Estimated by a model fitted to DFT

BAs (boron arsenide) (F-43m), interstitial Zr diffusion, zinc-blende, net charge +4 / estimated r²SCAN / migration barrier 2.72 eV
ordered Si0.5Ge0.5 (F-43m), interstitial S diffusion, ordered zinc-blende, doubly positive / ML-predicted r²SCAN / migration barrier 1.36 eV